Estimated by a model fitted to DFT

TiSi2(111) [Fddd]/hexagonal Si3N4(10-10) junction by estimated r2SCAN+rVV10 (remark: this method failed a lab check: work of separation) → work of separation per unit area 2.11 J/m^2
TiAl(110)/ScB2(0001) junction by estimated r2SCAN+rVV10 → work of separation per unit area 5.69 J/m^2